Surrogate-model predictions

Within ML-estimated HSE, a Zn–Ti defect pair (Zn_Hf–Ti_Hf) in ordered Hf0.5Zr0.5O2 (space group Pc, #7) (an ordered alloy) is found to have a binding energy (positive if they attract) (between neutral defects) of 0.4 eV.
A vacancy–La defect pair (V_O–La_Cu) in cuprite Cu2O was studied in ML-estimated HSE, where its binding energy (positive if they attract) (between neutral defects) equals 0.55 eV.
Within ML-estimated HSE, Y on Si's site next to interstitial Li in β-Si3N4 (space group P63/m) is found to have a binding energy (positive if they attract) (Y_Si(-1) + Li_i(-1) → Y_Si–Li_i(-2)) of 0.13 eV.
A vacancy–Zn defect pair (V_O–Zn_Zr) in monoclinic ZrO2 was studied in ML-estimated HSE, where its binding energy (positive if they attract) (Fermi level at the conduction band's bottom) equals 0.65 eV.
A P–P defect pair (P_N–P_Ga) in GaN was studied in ML-estimated HSE, where its binding energy (positive if they attract) (between neutral defects) equals 1.04 eV.
A La–In defect pair (La_Al–In_Al) in α-Al2O3 was studied in ML-HSE, where its binding energy (positive if they attract) (In_Al(0) + La_Al(0) → In_Al–La_Al(0)) equals 0.12 eV.
Within ML-HSE, a N–B defect pair (N_i–B_Si) in Si is found to have a binding energy (positive if they attract) (between neutral defects) of 1.73 eV.
Within ML-HSE, a Fe–Cu defect pair (Fe_i–Cu_La) in A-La2O3 is found to have a binding energy (positive if they attract) (Cu_La(0) + Fe_i(+3) → Cu_La–Fe_i(+3)) of 1.37 eV.
Within ML-estimated HSE, a K–Sn defect pair (K_i–Sn_Hf) in monoclinic HfO2 (space group P21/c, #14) is found to have a binding energy (positive if they attract) (between neutral defects) of 1.27 eV.
A S–N defect pair (S_O–N_O) in bixbyite In2O3 (space group Ia-3, #206) was studied in estimated HSE, where its binding energy (positive if they attract) (between neutral defects) equals 0.49 eV.
Within surrogate HSE, a Ca–B defect pair (Ca_Ga–B_Ga) in GaAs is found to have a binding energy (positive if they attract) (B_Ga(0) + Ca_Ga(-1) → B_Ga–Ca_Ga(-1)) of 0.22 eV.
Within ML-predicted HSE, a Te–Ca defect pair (Te_Sb–Ca_Ga) in GaSb is found to have a binding energy (positive if they attract) (between neutral defects) of 1.3 eV.
Within ML-estimated HSE, interstitial Na paired with a vanadium dopant on a Si site in 4H-SiC (space group P63mc, #186) is found to have a binding energy (positive if they attract) (between neutral defects) of 2.1 eV.
Interstitial vanadium paired with a Be dopant on a Sr site in antiferrodistortive TiSrO3 was studied in ML-estimated HSE, where its binding energy (positive if they attract) (Be_Sr(0) + vanadium_i(+1) → Be_Sr–vanadium_i(+1)) equals 1.01 eV.
Within ML-predicted HSE, a Cr–Ag defect pair (Cr_i–Ag_B) in BN (space group F-43m, #216) is found to have a binding energy (positive if they attract) (Ag_B(-1) + Cr_i(+1) → Ag_B–Cr_i(0)) of 3.72 eV.
A Sn–Ca defect pair (Sn_Ge–Ca_Ge) in α-quartz GeO2 (space group P3121, #152) was studied in ML-HSE, where its binding energy (positive if they attract) (Ca_Ge(-2) + Sn_Ge(0) → Ca_Ge–Sn_Ge(-2)) equals -0.04 eV.
A F–Li defect pair (F_i–Li_Ce) in fluorite CeO2 was studied in ML-estimated HSE, where its binding energy (positive if they attract) (Fermi level at mid-gap) equals 0.67 eV.
A P–Mg defect pair (P_O–Mg_Si) in sinoite (Si2N2O) was studied in surrogate HSE, where its binding energy (positive if they attract) (Mg_Si(-2) + P_O(0) → Mg_Si–P_O(-2)) equals 0.16 eV.
A Sn–Ag defect pair (Sn_Zn–Ag_Zn) in zinc-blende ZnS was studied in ML-estimated HSE, where its binding energy (positive if they attract) (Ag_Zn(-1) + Sn_Zn(0) → Ag_Zn–Sn_Zn(-1)) equals 0.22 eV.
Te on Ge's site next to Zn on Ge's site in diamond-cubic Ge (space group Fd-3m) was studied in ML-HSE, where its binding energy (positive if they attract) (Te_Ge(+2) + Zn_Ge(-2) → Te_Ge–Zn_Ge(0)) equals 1.45 eV.
Within estimated HSE, a Co–vacancy defect pair (Co_i–V_N) in AlN is found to have a binding energy (positive if they attract) (v_N(+2) + Co_i(+2) → v_N–Co_i(+4)) of -1.15 eV.
A S–B defect pair (S_O–B_Be) in alpha-BeO was studied in surrogate HSE, where its binding energy (positive if they attract) (B_Be(+1) + S_O(0) → B_Be–S_O(+1)) equals 0.87 eV.
Within ML-HSE, an Al–Ag defect pair (Al_Ga–Ag_Ga) in β-Ga2O3 is found to have a binding energy (positive if they attract) (Ag_Ga(0) + Al_Ga(0) → Ag_Ga–Al_Ga(0)) of 0.07 eV.
Within surrogate HSE, Nb on Ca's site next to a vacancy of Ca in CaF2 (space group Fm-3m) is found to have a binding energy (positive if they attract) (between neutral defects) of 9.71 eV.
Within ML-HSE, interstitial vanadium paired with interstitial Na in zinc-blende Si0.5Ge0.5 (an ordered alloy) is found to have a binding energy (positive if they attract) (Fermi level at the conduction band's bottom) of 0.48 eV.
A Sb–Li defect pair (Sb_Zn–Li_In) in ZnGaInO4 (space group P2/m, #10) (an ordered alloy) was studied in ML-predicted HSE, where its binding energy (positive if they attract) (between neutral defects) equals 4.75 eV.
A Cu–P defect pair (Cu_i–P_Si) in alpha-quartz SiO2 was studied in ML-predicted HSE, where its binding energy (positive if they attract) (Fermi level at mid-gap) equals -1.2 eV.
A Ni–Be defect pair (Ni_i–Be_i) in diamond (C) was studied in surrogate HSE, where its binding energy (positive if they attract) (Fermi level at mid-gap) equals 0.84 eV.
Within surrogate HSE, a phosphorus divacancy (V_P–V_P) in GaP is found to have a binding energy (positive if they attract) (v_P(-1) + v_P(-1) → v_P–v_P(-2)) of 0.69 eV.
Within ML-HSE, a S–I defect pair (S_P–I_P) in InP is found to have a binding energy (positive if they attract) (I_P(0) + S_P(+1) → I_P–S_P(+1)) of 0.03 eV.
Within ML-HSE, a C–Ca defect pair (C_i–Ca_Si) in zircon (ZrSiO4) is found to have a binding energy (positive if they attract) (Ca_Si(-2) + C_i(+1) → Ca_Si–C_i(-1)) of 1.64 eV.
Cu on Hf's site next to Cu on Hf's site in HfSiO4 (space group I41/amd) was studied in ML-HSE, where its binding energy (positive if they attract) (Cu_Hf(0) + Cu_Hf(0) → Cu_Hf–Cu_Hf(0)) equals 1.11 eV.